Ti₄PtGa₃ [Pmm2, no. 25] by ML-DFT (r2SCAN) -> electronic DOS g(EF) 0.62 per eV per atom
Li₅Pd₁₈Se [P6̄m2, no. 187] by ML-DFT (r2SCAN) -> electronic DOS g(EF) 0.87 per eV per atom
Mg₅Ga₂ (pentamagnesium digallide) [Cmmm, no. 65] by ML-r²SCAN+rVV10 -> electronic DOS g(EF) 0.336 per eV per atom
Rb3Sc6Ta3Se8 [I4/mmm] by ML-DFT (r2SCAN) -> electronic DOS g(EF) 0.371 per eV per atom